Within ML-r2SCAN, orthorhombic Al1 Mg1 N1 O1 (Pca21, orthorhombic) (T = 300 K) is found to have a κ_lat of 67 W/m-K.
Within ML-r2SCAN+rVV10, monoclinic Ba1 Ca1 K2 Te5 U1 (P2, monoclinic) (T = 300 K) is found to have a κ_lat of 1.36 W/m-K.
hexagonal strontium iron chromium oxide Sr2FeCrO5 (P63/mmc, hexagonal) (T = 300 K) was studied in ML-r2SCAN+U, where its κ_lat equals 4.5 W/m-K.
Within ML-r2SCAN, cubic Ge1 Pt1 Se1 (P213, cubic) (T = 300 K) is found to have a κ_lat of 16.8 W/m-K.
SrTiGe3O9 (P-6c2) (at 300 K) was studied in ML-r2SCAN, where its κ_lat equals 2.22 W/m-K.
Within ML-r2SCAN, tetragonal silver magnesium tin sulfide Ag2MgSnS4 (I-4, tetragonal) (T = 300 K) is found to have a κ_lat of 0.69 W/m-K.
trigonal Ge1 H1 In1 Sr1 (P3m1, trigonal) (T = 300 K) was studied in ML-r2SCAN, where its κ_lat equals 5.1 W/m-K.
Within ML-r2SCAN+U, triclinic praseodymium manganese molybdenum oxide PrMnMoO5 (P-1, triclinic) (T = 300 K) is found to have a κ_lat of 3.9 W/m-K.
Within ML-r2SCAN+rVV10, orthorhombic cesium silver chloride Cs2AgCl3 (Pnma, orthorhombic) (T = 300 K) is found to have a κ_lat of 0.46 W/m-K.
rhombohedral Al2 Mg1 O2 Te2 (R-3m, rhombohedral) (T = 300 K) was studied in ML-r2SCAN+rVV10, where its κ_lat equals 6.6 W/m-K.
Within ML-r2SCAN, tetragonal cadmium manganese selenide Cd3MnSe4 (I-42m, tetragonal) (T = 300 K) is found to have a κ_lat of 5.0 W/m-K.
Within ML-r2SCAN+rVV10, Al2SbAs (P-4m2) (at 300 K) is found to have a κ_lat of 50 W/m-K.
Ac3La3Al2O12 (Cmc21) (at 300 K) was studied in ML-r2SCAN, where its κ_lat equals 2.16 W/m-K.
hexagonal Ba1 Ge1 O9 Si3 (P-6c2, hexagonal) (T = 300 K) was studied in ML-r2SCAN, where its κ_lat equals 4.4 W/m-K.
PdTiSeO6 (P-31c) (at 300 K) was studied in ML-r2SCAN, where its κ_lat equals 8.8 W/m-K.
CoSO4 (Pnma) (at 300 K) was studied in ML-r2SCAN+U, where its κ_lat equals 2.79 W/m-K.
hexagonal Cu1 Ge1 Nd3 S7 (P63, hexagonal) (T = 300 K) was studied in ML-r2SCAN, where its κ_lat equals 2.53 W/m-K.
hexagonal cadmium mercury selenide Cd3HgSe4 (P63mc, hexagonal) (T = 300 K) was studied in ML-r2SCAN+rVV10, where its κ_lat equals 1.00 W/m-K.
triclinic yttrium magnesium chromium oxide Y2MgCrO6 (P-1, triclinic) (T = 300 K) was studied in ML-r2SCAN+U, where its κ_lat equals 5.1 W/m-K.
monoclinic Ba2 Bi2 O2 Se3 (C2/m, monoclinic) (T = 300 K) was studied in ML-r2SCAN, where its κ_lat equals 1.51 W/m-K.
Within ML-r2SCAN, trigonal Ga1 O6 S1 Y1 (P-31c, trigonal) (T = 300 K) is found to have a κ_lat of 9.0 W/m-K.
Within ML-r2SCAN+U, triclinic O8 S2 Sr2 Zr1 (P-1, triclinic) (T = 300 K) is found to have a κ_lat of 1.61 W/m-K.
Ba4SrF10 (I4/m) (at 300 K) was studied in ML-r2SCAN, where its κ_lat equals 4.4 W/m-K.
Within ML-r2SCAN, orthorhombic Li1 N2 O6 Rb1 (P212121, orthorhombic) (T = 300 K) is found to have a κ_lat of 0.65 W/m-K.